Learned estimates of DFT results for materials that may not exist.

## Cs2PaF7 (C2/c), (100) surface, from the bulk band edges
ML-HSE06 results
ionisation energy: 8.27 eV